ML estimates for known or invented materials (not simulated directly)

At the ML-r²SCAN+rVV10 level, MgCd2S3 [Cc] shows a vibrational contribution to the free energy at 600 K of -147 meV per atom.